ML estimates

When Zn$_{0.625}$Mg$_{0.375}$Se$_{0.6875}$Te$_{0.3125}$/InP, (001) orientation, at the in-plane lattice constant of InP is calculated with ML-HSE06 + spin-orbit coupling (remark: this method failed a lab check), the VBO (Zn$_{0.625}$Mg$_{0.375}$Se$_{0.6875}$Te$_{0.3125}$ relative to InP) is -0.21 eV.
We ran ML-HSE06 + spin-orbit coupling on In$_{0.3125}$Ga$_{0.6875}$Sb/Al$_{0.8125}$Ga$_{0.1875}$Sb, (001) orientation, at the in-plane lattice constant of GaSb (remark: this method failed a lab check) and found that its VBO (In$_{0.3125}$Ga$_{0.6875}$Sb relative to Al$_{0.8125}$Ga$_{0.1875}$Sb) is 0.47 eV.
We ran ML-HSE06 + spin-orbit coupling on ZnSe/In$_{0.5625}$Al$_{0.25}$Ga$_{0.1875}$As$_{0.8125}$P$_{0.1875}$, (001) orientation, at the in-plane lattice constant of GaAs (remark: this method failed a lab check) and found that its VBO (ZnSe relative to In$_{0.5625}$Al$_{0.25}$Ga$_{0.1875}$As$_{0.8125}$P$_{0.1875}$) is -0.86 eV.
When Hg$_{0.25}$Cd$_{0.6875}$Mg$_{0.0625}$Te/InSb, (110) orientation, at the in-plane lattice constant of MgS$_{0.0625}$Te$_{0.9375}$ is calculated with ML-HSE06 + spin-orbit coupling (remark: this method failed a lab check), the VBO (Hg$_{0.25}$Cd$_{0.6875}$Mg$_{0.0625}$Te relative to InSb) is -0.60 eV.
We ran ML-HSE06 + spin-orbit coupling on In$_{0.125}$Ga$_{0.875}$As/In$_{0.6875}$Ga$_{0.3125}$As$_{0.375}$P$_{0.625}$, (001) orientation, at the in-plane lattice constant of GaAs (remark: this method failed a lab check) and found that its VBO (In$_{0.125}$Ga$_{0.875}$As relative to In$_{0.6875}$Ga$_{0.3125}$As$_{0.375}$P$_{0.625}$) is 0.17 eV.
When In0.5Al0.5P0.0625Sb0.9375/In0.4375Al0.5625As0.6875Sb0.3125 on In0.125Al0.875Sb(001) is calculated with ML-HSE06 + spin-orbit coupling (remark: this method failed a lab check), the VBO (In$_{0.5}$Al$_{0.5}$P$_{0.0625}$Sb$_{0.9375}$ relative to In$_{0.4375}$Al$_{0.5625}$As$_{0.6875}$Sb$_{0.3125}$) is 0.25 eV.
We ran ML-HSE06 + spin-orbit coupling on InAs/CdSe0.6875Te0.3125 on InP(001) (remark: this method failed a lab check) and found that its VBO (InAs relative to CdSe$_{0.6875}$Te$_{0.3125}$) is 0.36 eV.
We ran ML-HSE06 + spin-orbit coupling on In$_{0.125}$Ga$_{0.875}$As/In$_{0.0625}$Al$_{0.9375}$As$_{0.5625}$P$_{0.4375}$, (001) orientation, at the in-plane lattice constant of In$_{0.8125}$Ga$_{0.1875}$P (remark: this method failed a lab check) and found that its VBO (In$_{0.125}$Ga$_{0.875}$As relative to In$_{0.0625}$Al$_{0.9375}$As$_{0.5625}$P$_{0.4375}$) is 0.60 eV.
When In$_{0.0625}$Al$_{0.25}$Ga$_{0.6875}$As/Al$_{0.6875}$Ga$_{0.3125}$Sb, (001) orientation, at the in-plane lattice constant of GaAs is calculated with ML-HSE06 + spin-orbit coupling (remark: this method failed a lab check), the VBO (In$_{0.0625}$Al$_{0.25}$Ga$_{0.6875}$As relative to Al$_{0.6875}$Ga$_{0.3125}$Sb) is -0.98 eV.
We ran ML-HSE06 + spin-orbit coupling on Zn$_{0.5625}$Cd$_{0.4375}$Se/Zn$_{0.4375}$Cd$_{0.5}$Mg$_{0.0625}$Se, (001) orientation, at the in-plane lattice constant of Zn$_{0.125}$Cd$_{0.875}$Se (remark: this method failed a lab check) and found that its VBO (Zn$_{0.5625}$Cd$_{0.4375}$Se relative to Zn$_{0.4375}$Cd$_{0.5}$Mg$_{0.0625}$Se) is 0.08 eV.
When In$_{0.6875}$Ga$_{0.3125}$As/Zn$_{0.3125}$Cd$_{0.625}$Mg$_{0.0625}$S$_{0.6875}$Se$_{0.3125}$, (001) orientation, at the in-plane lattice constant of InP is calculated with ML-HSE06 + spin-orbit coupling (remark: this method failed a lab check), the VBO (In$_{0.6875}$Ga$_{0.3125}$As relative to Zn$_{0.3125}$Cd$_{0.625}$Mg$_{0.0625}$S$_{0.6875}$Se$_{0.3125}$) is 1.20 eV.
We ran ML-HSE06 + spin-orbit coupling on Al$_{0.9375}$Ga$_{0.0625}$As$_{0.3125}$P$_{0.6875}$/AlAs, (001) orientation, at the in-plane lattice constant of GaAs (remark: this method failed a lab check) and found that its VBO (Al$_{0.9375}$Ga$_{0.0625}$As$_{0.3125}$P$_{0.6875}$ relative to AlAs) is -0.18 eV.
We ran ML-HSE06 + spin-orbit coupling on In$_{0.25}$Al$_{0.75}$As$_{0.375}$Sb$_{0.625}$/Al$_{0.4375}$Ga$_{0.5625}$Sb, (001) orientation, at the in-plane lattice constant of InP (remark: this method failed a lab check) and found that its VBO (In$_{0.25}$Al$_{0.75}$As$_{0.375}$Sb$_{0.625}$ relative to Al$_{0.4375}$Ga$_{0.5625}$Sb) is -0.38 eV.
We ran ML-HSE06 + spin-orbit coupling on GaAs/In$_{0.5}$Al$_{0.5}$P, (001) orientation, at the in-plane lattice constant of GaP$_{0.75}$Sb$_{0.25}$ (remark: this method failed a lab check) and found that its VBO (GaAs relative to In$_{0.5}$Al$_{0.5}$P) is 0.78 eV.
We ran ML-HSE06 + spin-orbit coupling on AlAs$_{0.25}$Sb$_{0.75}$/In$_{0.0625}$Ga$_{0.9375}$As$_{0.3125}$Sb$_{0.6875}$, (001) orientation, at the in-plane lattice constant of InAs (remark: this method failed a lab check) and found that its VBO (AlAs$_{0.25}$Sb$_{0.75}$ relative to In$_{0.0625}$Ga$_{0.9375}$As$_{0.3125}$Sb$_{0.6875}$) is -0.47 eV.
We ran ML-HSE06 + spin-orbit coupling on In$_{0.375}$Ga$_{0.625}$As/AlP, (001) orientation, at the in-plane lattice constant of InP (remark: this method failed a lab check) and found that its VBO (In$_{0.375}$Ga$_{0.625}$As relative to AlP) is 0.67 eV.
We ran ML-HSE06 + spin-orbit coupling on In$_{0.6875}$Al$_{0.3125}$As$_{0.75}$Sb$_{0.25}$/InP$_{0.6875}$Sb$_{0.3125}$, (001) orientation, at the in-plane lattice constant of GaSb (remark: this method failed a lab check) and found that its VBO (In$_{0.6875}$Al$_{0.3125}$As$_{0.75}$Sb$_{0.25}$ relative to InP$_{0.6875}$Sb$_{0.3125}$) is -0.02 eV.
We ran ML-HSE06 + spin-orbit coupling on Si$_{0.96875}$Ge$_{0.03125}$/Ge, (110) orientation, at the in-plane lattice constant of Si$_{0.875}$Sn$_{0.125}$ (remark: this method failed a lab check) and found that its VBO (Si$_{0.96875}$Ge$_{0.03125}$ relative to Ge) is -0.75 eV.
When In0.375Al0.0625Ga0.5625As/ZnTe on InP(001) is calculated with ML-HSE06 + spin-orbit coupling (remark: this method failed a lab check), the VBO (In$_{0.375}$Al$_{0.0625}$Ga$_{0.5625}$As relative to ZnTe) is -0.07 eV.
When Ge/Si$_{0.125}$Ge$_{0.875}$, (110) orientation, at the in-plane lattice constant of Si is calculated with ML-HSE06 + spin-orbit coupling (remark: this method failed a lab check), the VBO (Ge relative to Si$_{0.125}$Ge$_{0.875}$) is 0.15 eV.
When Al$_{0.75}$Ga$_{0.25}$N/In$_{0.1875}$Al$_{0.8125}$N, (0001) orientation, at the in-plane lattice constant of Mg$_{0.0625}$Zn$_{0.9375}$O is calculated with ML-HSE06 + spin-orbit coupling (remark: this method failed a lab check), the VBO (Al$_{0.75}$Ga$_{0.25}$N relative to In$_{0.1875}$Al$_{0.8125}$N) is -0.03 eV.
We ran ML-HSE06 + spin-orbit coupling on AlAs0.75P0.25/Al0.0625Ga0.9375As on AlP(001) (remark: this method failed a lab check) and found that its VBO (AlAs$_{0.75}$P$_{0.25}$ relative to Al$_{0.0625}$Ga$_{0.9375}$As) is -0.72 eV.
When Mg0.3125Cd0.0625Zn0.625O/ZnO on ZnO(10−10) is calculated with ML-HSE06 + spin-orbit coupling (remark: this method failed a lab check), the VBO (Mg$_{0.3125}$Cd$_{0.0625}$Zn$_{0.625}$O relative to ZnO) is -0.26 eV.
We ran ML-HSE06 + spin-orbit coupling on MgS0.75Se0.125Te0.125/Si0.46875Ge0.40625Sn0.125 on AlAs0.4375P0.5625(001) (remark: this method failed a lab check) and found that its VBO (MgS$_{0.75}$Se$_{0.125}$Te$_{0.125}$ relative to Si$_{0.46875}$Ge$_{0.40625}$Sn$_{0.125}$) is -1.92 eV.
When In$_{0.5}$Al$_{0.0625}$Ga$_{0.4375}$As/In$_{0.625}$Al$_{0.375}$As$_{0.625}$P$_{0.375}$, (001) orientation, at the in-plane lattice constant of In$_{0.9375}$Ga$_{0.0625}$P is calculated with ML-HSE06 + spin-orbit coupling (remark: this method failed a lab check), the VBO (In$_{0.5}$Al$_{0.0625}$Ga$_{0.4375}$As relative to In$_{0.625}$Al$_{0.375}$As$_{0.625}$P$_{0.375}$) is 0.30 eV.
We ran ML-HSE06 + spin-orbit coupling on In$_{0.8125}$Ga$_{0.1875}$P/AlAs, (001) orientation, at the in-plane lattice constant of InP (remark: this method failed a lab check) and found that its VBO (In$_{0.8125}$Ga$_{0.1875}$P relative to AlAs) is 0.00 eV.
When Al$_{0.9375}$Ga$_{0.0625}$As$_{0.375}$Sb$_{0.625}$/In$_{0.0625}$Al$_{0.9375}$Sb, (001) orientation, at the in-plane lattice constant of InAs is calculated with ML-HSE06 + spin-orbit coupling (remark: this method failed a lab check), the VBO (Al$_{0.9375}$Ga$_{0.0625}$As$_{0.375}$Sb$_{0.625}$ relative to In$_{0.0625}$Al$_{0.9375}$Sb) is -0.19 eV.
We ran ML-HSE06 + spin-orbit coupling on In$_{0.6875}$Ga$_{0.3125}$As/MgSe, (001) orientation, at the in-plane lattice constant of AlAs$_{0.375}$Sb$_{0.625}$ (remark: this method failed a lab check) and found that its VBO (In$_{0.6875}$Ga$_{0.3125}$As relative to MgSe) is 1.79 eV.
We ran ML-HSE06 + spin-orbit coupling on Ge$_{0.875}$Sn$_{0.125}$/Ge$_{0.90625}$Ga$_{0.09375}$, (001) orientation, at the in-plane lattice constant of Si$_{0.5}$Ge$_{0.5}$ (remark: this method failed a lab check) and found that its VBO (Ge$_{0.875}$Sn$_{0.125}$ relative to Ge$_{0.90625}$Ga$_{0.09375}$) is 0.25 eV.
We ran ML-HSE06 + spin-orbit coupling on In$_{0.25}$Ga$_{0.75}$As$_{0.8125}$P$_{0.1875}$/Al$_{0.0625}$Ga$_{0.9375}$As, (001) orientation, at the in-plane lattice constant of Si$_{0.75}$Ge$_{0.25}$ (remark: this method failed a lab check) and found that its VBO (In$_{0.25}$Ga$_{0.75}$As$_{0.8125}$P$_{0.1875}$ relative to Al$_{0.0625}$Ga$_{0.9375}$As) is 0.04 eV.
We ran ML-HSE06 + spin-orbit coupling on GaAs$_{0.875}$P$_{0.125}$/InP, (001) orientation, at the in-plane lattice constant of GaAs (remark: this method failed a lab check) and found that its VBO (GaAs$_{0.875}$P$_{0.125}$ relative to InP) is 0.24 eV.
When In$_{0.1875}$Al$_{0.8125}$As$_{0.6875}$P$_{0.3125}$/GaP$_{0.6875}$Sb$_{0.3125}$, (001) orientation, at the in-plane lattice constant of GaAs is calculated with ML-HSE06 + spin-orbit coupling (remark: this method failed a lab check), the VBO (In$_{0.1875}$Al$_{0.8125}$As$_{0.6875}$P$_{0.3125}$ relative to GaP$_{0.6875}$Sb$_{0.3125}$) is -0.73 eV.